ML-r²SCAN with hybrid band edges gives InAs covered by a-AlNbO4 (remark: a learned potential made the glass; this method failed a lab check) a CBO (AlNbO4 − InAs) of 2.54 eV. ML-r²SCAN with hybrid band edges gives SiGe3 covered by a-Tm0.9La0.1O1.5 (remark: a learned potential made the glass; this method failed a lab check; 4f levels left out) a CBO (Tm0.9La0.1O1.5 − SiGe3) of 2.40 eV. ML-r²SCAN with hybrid band edges gives GaN covered by a-B0.5Ga0.5O0.91N0.39 (remark: a learned potential made the glass; this method failed a lab check) a CBO (B0.5Ga0.5O0.91N0.39 − GaN) of 2.06 eV. ML-r²SCAN with hybrid band edges gives amorphous Be1O1.45In0.36 on monolayer MoSe2 (remark: a learned potential made the glass; this method failed a lab check) a CBO (Be1O1.45In0.36 − MoSe2) of 1.00 eV. ML-r²SCAN with hybrid band edges predicts that 4H-SiC covered by a-Hf0.9Si0.1O1.45N0.36 (remark: a learned potential made the glass; this method failed a lab check) has a CBO (Hf0.9Si0.1O1.45N0.36 − 4H-SiC) of 0.59 eV. ML-r²SCAN with hybrid band edges gives SiGe covered by a-GeO2 (remark: a learned potential made the glass; this method failed a lab check) a CBO (GeO2 − SiGe) of 0.92 eV. ML-r²SCAN with hybrid band edges predicts that amorphous Hf1O1.22N0.52 on SiGe3 (remark: a learned potential made the glass; this method failed a lab check) has a CBO (Hf1O1.22N0.52 − SiGe3) of 1.67 eV. ML-r²SCAN with hybrid band edges predicts that MoS2 monolayer covered by a-Ga0.9La0.1O1.09N0.27 (remark: a learned potential made the glass; this method failed a lab check) has a CBO (Ga0.9La0.1O1.09N0.27 − MoS2) of 0.77 eV. ML-r²SCAN with hybrid band edges gives amorphous Al0.6Zr0.4O1.7 on SiGe (remark: a learned potential made the glass; this method failed a lab check) a CBO (Al0.6Zr0.4O1.7 − SiGe) of 1.94 eV. ML-r²SCAN with hybrid band edges, after melting in r²SCAN gives SiGe covered by a-HfPo2 (remark: this method failed a lab check) a CBO (HfPo2 − SiGe) of 1.28 eV. ML-r²SCAN with hybrid band edges predicts that 4H-SiC covered by a-Ti0.7Sm0.3O1.85 (remark: a learned potential made the glass; this method failed a lab check; 4f levels left out) has a CBO (Ti0.7Sm0.3O1.85 − 4H-SiC) of -0.34 eV. ML-r²SCAN with hybrid band edges predicts that GaN covered by a-B0.8Hf0.2O1.37N0.15 (remark: a learned potential made the glass; this method failed a lab check) has a CBO (B0.8Hf0.2O1.37N0.15 − GaN) of 3.62 eV. ML-r²SCAN with hybrid band edges gives WS2 monolayer covered by a-Hf0.6Zr0.4O2 (remark: a learned potential made the glass; this method failed a lab check) a CBO (Hf0.6Zr0.4O2 − WS2) of 1.68 eV. ML-r²SCAN with hybrid band edges gives MoTe2 monolayer covered by a-Ti0.9Dy0.1O1.95 (remark: a learned potential made the glass; this method failed a lab check; 4f levels left out) a CBO (Ti0.9Dy0.1O1.95 − MoTe2) of 0.04 eV. ML-r²SCAN with hybrid band edges predicts that amorphous Sn0.7B0.3O1.85 on InAs (remark: a learned potential made the glass; this method failed a lab check) has a CBO (Sn0.7B0.3O1.85 − InAs) of 0.78 eV. ML-r²SCAN with hybrid band edges gives amorphous Au0.9Ga0.1O1.5 on InGaAs2 (remark: a learned potential made the glass; this method failed a lab check) a CBO (Au0.9Ga0.1O1.5 − InGaAs2) of 1.25 eV. ML-r²SCAN with hybrid band edges predicts that SiGe covered by a-Ca0.7Ga0.3O0.99N0.11 (remark: a learned potential made the glass; this method failed a lab check) has a CBO (Ca0.7Ga0.3O0.99N0.11 − SiGe) of 1.09 eV. ML-r²SCAN with hybrid band edges gives amorphous Si1O1.71N0.19 on AlGaAs2 (remark: a learned potential made the glass; this method failed a lab check) a CBO (Si1O1.71N0.19 − AlGaAs2) of 2.81 eV. ML-r²SCAN with hybrid band edges, after melting in r²SCAN gives InGaP2 covered by a-Si0.6Al0.4O1.8 (remark: this method failed a lab check) a CBO (Si0.6Al0.4O1.8 − InGaP2) of 3.53 eV. ML-r²SCAN with hybrid band edges predicts that amorphous Tb0.8Ti0.2O1.6 on GaN (remark: a learned potential made the glass; this method failed a lab check; 4f levels left out) has a CBO (Tb0.8Ti0.2O1.6 − GaN) of 1.42 eV. ML-r²SCAN with hybrid band edges, after melting in r²SCAN gives Ge covered by a-Tm0.6Si0.4O1.7 (remark: this method failed a lab check; 4f levels left out) a CBO (Tm0.6Si0.4O1.7 − Ge) of 3.32 eV. ML-r²SCAN with hybrid band edges predicts that GaAs covered by a-Sc0.7Hf0.3O1.41N0.16 (remark: a learned potential made the glass; this method failed a lab check) has a CBO (Sc0.7Hf0.3O1.41N0.16 − GaAs) of 1.83 eV. ML-r²SCAN with hybrid band edges gives MoS2 monolayer covered by a-Si0.6Tm0.4O1.8 (remark: a learned potential made the glass; this method failed a lab check; 4f levels left out) a CBO (Si0.6Tm0.4O1.8 − MoS2) of 2.82 eV. ML-r²SCAN with hybrid band edges predicts that MoS2 monolayer covered by a-Ti0.9Sc0.1O1.95 (remark: a learned potential made the glass; this method failed a lab check) has a CBO (Ti0.9Sc0.1O1.95 − MoS2) of 0.54 eV. ML-r²SCAN with hybrid band edges gives GaN covered by a-Be0.9Y0.1O1.05 (remark: a learned potential made the glass; this method failed a lab check) a CBO (Be0.9Y0.1O1.05 − GaN) of 2.71 eV. ML-r²SCAN with hybrid band edges predicts that GaN covered by a-La0.5Be0.5O1.5N0.17 (remark: a learned potential made the glass; this method failed a lab check) has a CBO (La0.5Be0.5O1.5N0.17 − GaN) of 1.76 eV. ML-r²SCAN with hybrid band edges predicts that 4H-SiC covered by a-Y0.6In0.4O1.29N0.14 (remark: a learned potential made the glass; this method failed a lab check) has a CBO (Y0.6In0.4O1.29N0.14 − 4H-SiC) of -1.29 eV. ML-r²SCAN with hybrid band edges predicts that Ge covered by a-Ba0.7Sc0.3O1.15 (remark: a learned potential made the glass; this method failed a lab check) has a CBO (Ba0.7Sc0.3O1.15 − Ge) of 2.12 eV. ML-r²SCAN with hybrid band edges gives 4H-SiC covered by a-Ti0.9Zr0.1O1.71N0.19 (remark: a learned potential made the glass; this method failed a lab check) a CBO (Ti0.9Zr0.1O1.71N0.19 − 4H-SiC) of -0.61 eV. ML-r²SCAN with hybrid band edges predicts that Si covered by a-Si0.8La0.2O1.9 (remark: a learned potential made the glass; this method failed a lab check) has a CBO (Si0.8La0.2O1.9 − Si) of 2.67 eV. ML-r²SCAN with hybrid band edges predicts that InAs covered by a-Zr0.6Ga0.4O1.8 (remark: a learned potential made the glass; this method failed a lab check) has a CBO (Zr0.6Ga0.4O1.8 − InAs) of 2.79 eV. ML-r²SCAN with hybrid band edges predicts that InAs covered by a-Al0.8Ta0.2O1.7 (remark: a learned potential made the glass; this method failed a lab check) has a CBO (Al0.8Ta0.2O1.7 − InAs) of 3.51 eV.